Surrogate-model predictions for possibly hypothetical materials

Formula & Symmetry & Functional & Remark & Result \\
\hline
HoMg (100) [Pm$\bar{3}$m] contact on AgAlTe$_{2}$ (110) [I$\bar{4}$2d], fit 2 & - & ML-r2SCAN+rVV10 with HSE06 band edges & this method failed a lab check; 4f levels left out & electron barrier 0.76 eV \\
monoclinic La$_{2}$RhAl$_{7}$ & #3 & ML-r²SCAN & - & bulk modulus 82 GPa \\